{"formula": "SrCN2(11-20) (R-3m) with a Si3N4(11-20) (P6_3/m) overlayer", "xc": "ML-r²SCAN+rVV10", "dipole-induced potential shift at the interface [eV]": 3.07}
{"formula": "GaCu3In2", "sg": "No. 25", "xc": "ML-r²SCAN", "formation energy per atom including spin-orbit coupling [eV per atom]": 0.00}
{"formula": "CaSe(100) (Fm-3m) with a CuI(110) (F-43m) overlayer", "xc": "ML-r²SCAN+rVV10", "shortest interatomic distance across the interface [Å]": 2.34}
{"formula": "AgZr2Si2", "sg": "No. 12", "xc": "ML-r²SCAN", "total solar absorptance of an opaque surface [%]": 47.6}
{"formula": "SrAg4Sn2", "sg": "I4/mcm", "xc": "ML-r²SCAN", "reflectivity at the dip [%]": 48.3}
{"formula": "Mo2AlCsO8", "sg": "No. 152", "xc": "ML-r²SCAN", "universal anisotropy index A^U": 1.44}
{"formula": "IrTc5", "sg": "No. 12", "xc": "ML-r²SCAN", "elastic tensor component C13 [GPa]": 205}
{"formula": "Tm3B5O12", "sg": "No. 53", "case": "hydrogen interstitial (H(i)), growth conditions giving the lowest defect formation energy", "xc": "ML-r²SCAN with HSE06 band edges", "remark": "further charges may be stable", "energy of formation for net charge +1 with the electron chemical potential at the VBM [eV]": -1.91}
{"formula": "In4Mg2Sr6Ba3", "sg": "No. 87", "xc": "ML-r²SCAN", "N(EF) [per eV per atom]": 0.82}
{"formula": "Sn3As2O6", "sg": "No. 147", "xc": "ML-r²SCAN+rVV10 shifted to the HSE06 gap", "nc(589 nm)": 2.31}
{"formula": "Al2ZnAg", "sg": "No. 10", "xc": "ML-r²SCAN", "atomisation energy per atom including spin-orbit effects [eV per atom]": 2.88}
{"formula": "Pb3Ir4MgCa2", "sg": "No. 115", "xc": "ML-r²SCAN", "optical reflectivity R at 450 nm [%]": 49.2}